{"compound": "LiCl(100)/InGaZnO4(11-20)", "method": "ML-r2SCAN+rVV10 with HSE06 band edges", "VBO (LiCl relative to InGaZnO4) [eV]": -0.56}